A fitted model's guesses (not first-principles results)

Crystal  Symmetry  Method  Predicted minimum vertical gap between the valence and conduction bands [eV]
Ba₄SnSiAs₈  No. 82  ML-HSE06 hybrid DFT  1.5
PbBiO2Br  I4mm  ML-HSE06+D3  3.0
CuC3N3H4Br  P-1  ML-HSE06 hybrid DFT  3.8
RbK(GaH4)2  P3m1  ML-r2SCAN meta-GGA  5.6
RbNiInF₆  No. 102  ML-HSE06 hybrid DFT  5.6
Zn₂NiMo₂O₆  No. 160  ML-r²SCAN+U  1.9
PtSiO₄  No. 109  ML-HSE06 hybrid DFT  3.0
Mg₇V₆Fe₂O₂₅  No. 46  ML-r²SCAN+U  2.3